## VCrFeNi9 (R-3m, No. 166)
ML-r2SCAN meta-GGA results
plasma frequency: 2.49 eV

## SrMgGa3Pd4 (I-4m2)
ML-r2SCAN meta-GGA results
plasma frequency: 4.92 eV

## Y10B17 (Imm2, No. 44)
ML-r2SCAN meta-GGA results
plasma frequency: 2.51 eV

## SrLaCuSn4Ir3 (P4mm, No. 99)
ML-r2SCAN meta-GGA results
plasma frequency: 3.84 eV

## LiBe4 (I4/m, No. 87)
ML-r2SCAN meta-GGA results
plasma frequency: 6.39 eV

## Zr2Pt9Au (P4/mmm)
ML-r2SCAN meta-GGA results
plasma frequency: 3.92 eV

## PrAu2Al3 (P6/mmm)
ML-r2SCAN meta-GGA results
plasma energy in r2SCAN: 5.02 eV

## La2YNi9 (P4/mmm)
ML-r2SCAN meta-GGA results
plasma frequency: 2.97 eV